ML-r2SCAN+rVV10 predicts that W<sub>2</sub>C(101)/ZrSiO<sub>4</sub>(100) (remark: this method failed a lab check) has a work of separation of 1.74 J/m².
ML-r2SCAN with HSE06's shift gives amorphous Ti<sub>0.87</sub>Si<sub>0.13</sub>O<sub>x</sub> (remark: a learned potential made the glass; this method failed a lab check) a predicted Tauc gap of 4.08 eV.
ML-LDA predicts that the (10-14) facet of rhombohedral Ca<sub>7</sub>Y<sub>5</sub>Fe<sub>2</sub>B<sub>8</sub> (calcium yttrium iron boride) [R-3m, No. 166] has a surface energy of 0.94 J/m².
ML-r2SCAN+rVV10 predicts that the (001) surface of Al2SiTe [C2/m] has an ionization potential of 4.64 eV.